In place of calculations or measurements, all entries below give a machine-learned model's estimate of what the named method would yield. Some random noise has been added.

Entry for the O vacancy neighboring Pd at the Si position (VO–PdSi) in zircon (ZrSiO$_4$): ML-HSE06 association energy (> 0 is attractive) for neutral pair from neutral constituents = about 6.2 eV.
The predicted dopant segregation energy (best interface site relative to the semiconductor interior, negative if the interface is preferred) for Se on a host lattice site located at the Si (110)/Zn (hcp) boundary (remark: an idealized interface), using ML-r²SCAN, is -2.2 eV.
We report the ML-HSE06 association energy (neutral pair from neutral constituents, positive means attraction) for the Na_Be–Pd_i complex in wurtzite BeO as 7.1 eV.
Within the ML-r2SCAN+rVV10 approximation, the relaxed work of adhesion for the Cu (111)/TaN (11-20) (ε-TaN structure) junction incorporating 0.13 ML of B (remark: this method has passed no lab check, and failed one on pairs that react) takes the value about 2.5 J m⁻².
For a pair made of a Mn substitutional and a Re substitutional in diamond cubic Si, the ML-HSE06 binding energy (positive if they attract) (between neutral defects) is about 1.8 eV.
What does ML-HSE06 give for the association energy (neutral defects, isolated defects minus complex) of a complex of arsenic replacing nitrogen and bismuth replacing nitrogen (As_N–Bi_N) in GaN? 0.6 eV.
The value we adopt for the ML-HSE06 total binding energy (fully separated minus clustered, neutral charge states throughout) of a vacancy decorated with one Ge and two S on adjacent substitutional sites in diamond cubic Si (Fd-3m) is 5.74 eV.
The predicted segregation energy per dopant atom for one As atom in place of a host Si atom at the plane of contact between Nb and SiGe (110) (remark: an idealized interface), using ML-r²SCAN, is -0.8 eV.
The ML-r2SCAN+rVV10 prediction for the relaxed work of separation of the Fe (110)/Co-terminated CoSi (111) (FeSi type) interface with Mn at a dose of 1.4e15 cm^-2 (remark: this method has passed no lab check, and failed one on pairs that react) is 3.6 J m⁻².
The value we adopt for the ML-r2SCAN+rVV10 work of separation of the TiAl (101)/Ti-terminated Ti2SnC (0001) (211 MAX type) interface with 1.2e15 atoms/cm² of B (remark: this method has passed no lab check, and failed one on pairs that react) is 4.9 J m⁻².
ML-r²SCAN | TiN (001) on VB (111) (CrB type) with 4.8e14 atoms/cm² of H where the two meet (remark: not checked against measurements) | interfacial work of separation (both surfaces relaxed, impurity retained by the one that binds it more strongly) | 0.74 J m⁻²
When the first-neighbour pair formed by the Cr adatom and one H atom adsorbed on the sheet in 1L MoSe2 (remark: all defects neutral) is treated with ML-HSE06, the binding energy is 0.7 eV.
Going by ML-r2SCAN+rVV10, the relaxed interfacial work of separation for the Pt (001)/TiSi2 (001) (C54 structure) interface with 4.3 N atoms per square nanometre (remark: this method has passed no lab check, and failed one on pairs that react) should be 4.3 J m⁻².
In the ML-HSE06 description of interstitial Hf neighboring a vacancy in diamond cubic silicon (#227), the E_bind (neutral pair from neutral constituents, energy cost of separating the pair) is 3.32 eV.
The work of separation (relaxed separated slabs minus the joined interface, per unit area, with the impurity on its preferred side) for the Rh (111)/PtSi (011) (MnP type) interface with H at a coverage of 0.79 ML (remark: not checked against measurements), according to ML-r²SCAN, is 1.7 J m⁻².
The ML-r²SCAN functional places the segregation energy (energy change on moving the dopant from inside the semiconductor to its most stable interface site) for the Mo2B/Si (100) interface with an extra Hf atom between lattice sites (remark: an idealized interface) at -2.39 eV.
This section concerns Bi (0001) on In2O3 (110) (bixbyite structure) with 1.2e15 atoms/cm² of Si trapped beneath the film (remark: not checked against measurements), whose relaxed work of separation (impurity left on the energetically preferred surface) in ML-r²SCAN is 0.2 J m⁻².
